Properties predicted by machine learning for materials that may not exist (not calculations).

ML-r²SCAN+rVV10 run on Hf₅Te₄ (100) (I4/m) on a cobalt aluminate (111) (Fd-3m) substrate (remark: this method failed a lab check) finished: work of separation (WoS) = 1.3 J/m2
ML-HSE06 + spin-orbit coupling run on ZnSe/In0.3125Al0.6875As0.625P0.375 on In0.125Ga0.875As(001) (remark: this method failed a lab check) finished: electron barrier from ZnSe into In₀.₃₁₂₅Al₀.₆₈₇₅As₀.₆₂₅P₀.₃₇₅ = 0.2 eV